Estimates, from a fitted model

For each compound: ML-estimated band gap [eV]; ML-estimated thermal conductivity [W/(cm K)]; ML-estimated high-frequency dielectric constant; ML-estimated enthalpy of formation [eV atom⁻¹]
Ir0.01TePb0.99 = 0.31 0.0203 32.2 -0.36
La5Co2O12 = 1.6 0.0235 5.1 -2.94
CsBi(SO4)2 = 4.1 0.0121 3.09 -1.67
Ba3B1.5Fe0.5O6 (No. 167) = 2.6 0.0173 3.38 -2.93
CaMn4As2Te6O21 = 3.4 0.0147 3.83 -1.60
Nd3InNiS7 = 1.7 0.0121 6.3 -1.71
Cd3As1.63P0.37 = 0.11 0.0153 15.5 -0.15
K3In2Br9 (P-3m1) = 3.5 0.0055 3.08 -1.48